Neural-network predictions:

When K2RbLi3I3Cl3 (space group C2/m) is calculated with ML-r²SCAN+rVV10, the effective mass of electrons is 0.41 mₑ.

When TiN(001) on KCl(110) (rock salt structure) is calculated with ML-r²SCAN+rVV10 with HSE06 band edges, the Φ<sub>Bn</sub> is 1.60 eV.

When the (100) surface of magnesium ditantalate (space group Pm-3, No. 200) (from the bulk band edges) is calculated with ML-HSE06, the ionization energy is 8.72 eV.

When fenaksite (KNaFeSi<sub>4</sub>O<sub>10</sub>) is calculated with ML-r²SCAN+U (remark: without LO-TO splitting), the ω<sub>max</sub>(Γ) is 1139 1/cm.

We ran ML-r2SCAN on Rb<sub>2</sub>KGaF<sub>6</sub> (space group Fm-3m, No. 225) and found that its α<sub>V</sub>/3 at 300 K is 26.1 ppm/K.

We ran ML-r²SCAN+rVV10 on C<sub>7</sub>H<sub>19</sub>SbN<sub>12</sub> (space group P-1, No. 2) and found that its ΔE<sub>f</sub> is -0.06 eV per atom.

When Cs<sub>5</sub>GeSb<sub>2</sub> (space group I4/mcm, No. 140) is calculated with ML-r2SCAN (remark: without LO-TO splitting), the ω<sub>max</sub>(Γ) is 198 1/cm.

When Er4In3Ni2Sn9 (space group P-1) is calculated with ML-r2SCAN, the room-temperature resistivity is 38.0 μΩ·cm.